At the ML-r²SCAN+rVV10 level, Sn5TeO5 (C2/m) shows a lowest principal unscreened plasma frequency of 1.08 eV. According to ML-r²SCAN+rVV10, Y2SeTe (R-3m, No. 166) has a lowest principal unscreened plasma frequency of 2.50 eV. At the ML-r2SCAN level, the copper tin telluride CuSnTe (Pmn21, No. 31) shows a lowest principal unscreened plasma frequency of 3.17 eV. At the ML-r2SCAN level, intermetallic LaRh6Sn4 (P-6m2, No. 187) shows a lowest principal unscreened plasma frequency of 2.82 eV. According to ML-r2SCAN, Ta2InNb3 (R-3m) has a lowest principal unscreened plasma frequency of 3.54 eV. According to ML-r2SCAN, intermetallic Ba3Zn7Ga4 (C2/m, No. 12) has a lowest principal unscreened plasma frequency of 2.83 eV. According to ML-r2SCAN, the lanthanum silver vanadium oxide LaAgVO (P4/nmm, No. 129) has a lowest principal unscreened plasma frequency of 1.18 eV. At the ML-r2SCAN level, TiMn3Ga5CoCu (P-3m1, No. 164) shows a lowest principal unscreened plasma frequency of 2.75 eV. At the ML-r2SCAN level, the palladium nickel gallium silicide PdNi2GaSi (I-4m2, No. 119) shows a lowest principal unscreened plasma frequency of 4.74 eV. According to ML-r2SCAN, intermetallic YNi2In (Pmma, No. 51) has a lowest principal unscreened plasma frequency of 3.42 eV. According to ML-r2SCAN, Nb4GaB3 (P63/mmc) has a lowest principal unscreened plasma frequency of 2.50 eV. According to ML-r2SCAN, BaPd4In2Mg (R-3m) has a lowest principal unscreened plasma frequency of 3.35 eV.